# Neural-network predictions for materials that may not exist

With ML-r2SCAN, we obtain for the (1 1 -1) surface plane of Cl₆Cu₂Hg₃K₂Se₂ (#15) an ionisation energy of 5.04 eV. Calculations on the RhBi/AlAs (001) metal-semiconductor junction with ML-r2SCAN yield an interface energy of 0.59 J/m^2. Calculations on a Nb₅B₆ (010)/Si (110) junction with ML-r2SCAN+rVV10 (remark: this method failed a lab check) yield a work of separation (WoS) of 4.04 J/m^2. With ML-r2SCAN, we obtain for Au₃PtZr₄ (#8) a plasma energy ħω_p of 2.66 eV. With ML-r2SCAN, we obtain for crystalline Nb3Ta on amorphous HfO2 (remark: a learned potential made the glass; this method failed a lab check) an effective work function of the metal on the dielectric of 3.76 eV. Calculations on Al₃IrTc (#107) with ML-r2SCAN, quasi-harmonic to first order yield a r2SCAN-calculated average linear thermal expansivity at T = 300 K of 7.5 ppm/K. With ML-r2SCAN+rVV10, we obtain for an AuSn₄ (001)/InS (010) junction (remark: this method failed a lab check) a work of separation (WoS) of 0.85 J/m^2. Calculations on amorphous SiMgON (32.1 at.% Si, 4 at.% Mg, 55.6 at.% O and 8.3 at.% N) with ML-r2SCAN (remark: a learned potential made the glass) yield a ΔE_form of -2.62 eV/atom. Calculations on SSiY₂ (#63) with ML-r2SCAN yield an electrical resistivity at 300 K of 39.8 micro-ohm cm. Calculations on a pair of Ir_La and La_Ir antisite defects in IrLaSe₃ (#62) (charge: 0) with ML-r2SCAN yield a swap energy ΔE_swap for two nearby atoms of 4.03 eV. With an ML model of a learned potential, we obtain for amorphous SiMgON (27.7 at.% Si, 9.7 at.% Mg, 57.6 at.% O and 5 at.% N) a specific mass of 2.46 g/cc. With ML-r2SCAN with HSE06's shift, we obtain for amorphous Si42Al39Ti19 oxide (remark: a learned potential made the glass; this method failed a lab check) a predicted band gap energy by the Tauc method of 4.47 eV.